Output of a DFT surrogate for known or invented materials.

A (010) slab of monoclinic Ba5SrMg2Si4O16 (C2, No. 5) was studied in ML-DFT (r2SCAN), where its ionization energy equals 4.27 eV.
The (110) surface of NaSrCr3S6 (Pn-3) was studied in ML-DFT (r2SCAN), where its ionization energy equals 4.75 eV.
Within ML-r2SCAN+rVV10, a (112) slab of orthorhombic silica (SiO2) (Cmcm, No. 63) is found to have an ionization energy of 8.28 eV.
Within ML-DFT (r2SCAN), a (001) slab of orthorhombic SrCd2O3 (Cmcm, No. 63) is found to have an ionization energy of 4.62 eV.
Within ML-DFT (r2SCAN), a (001) slab of orthorhombic CaY2O4 (Pnma, No. 62) is found to have an ionization energy of 5.96 eV.
A (310) slab of tetragonal CsTl2ZnF5 (I4/mcm, No. 140) was studied in ML-DFT (r2SCAN), where its ionization energy equals 5.80 eV.
A (001) slab of orthorhombic Nd2AgSiS5 (Pnma, No. 62) was studied in ML-DFT (r2SCAN) (remark: 4f levels left out), where its ionization energy equals 5.10 eV.
Within ML-r2SCAN+rVV10, the (210) surface of CSiS4 (I-4) is found to have an ionization energy of 6.09 eV.
A (11-1) slab of monoclinic Ge3As2Se3 (C2, No. 5) was studied in ML-r2SCAN+rVV10, where its ionization energy equals 5.44 eV.
The (0001) surface of In3H12Br8N3Cl4 (P-3m1) was studied in ML-r2SCAN+rVV10, where its ionization energy equals 7.25 eV.
Within ML-DFT (r2SCAN), a (001) slab of monoclinic ZnSnSO2 (C2/m, No. 12) is found to have an ionization energy of 6.42 eV.
A (311) slab of cubic TiV2O4 (Fd-3m, No. 227) was studied in ML-r2SCAN+U, where its ionization energy equals 3.70 eV.
A (111) slab of monoclinic LiCd2GaTe4 (C2/c, No. 15) was studied in ML-r2SCAN+rVV10, where its ionization energy equals 5.38 eV.
A (010) slab of orthorhombic AgCuZrS3 (Cmcm, No. 63) was studied in ML-r2SCAN+rVV10, where its ionization energy equals 4.74 eV.
Within ML-DFT (r2SCAN), a (110) slab of orthorhombic Cu2SiS3 (Fdd2, No. 43) is found to have an ionization energy of 5.39 eV.
A (111) slab of triclinic Tl2SiS3 (P-1, No. 2) was studied in ML-r2SCAN+rVV10, where its ionization energy equals 5.27 eV.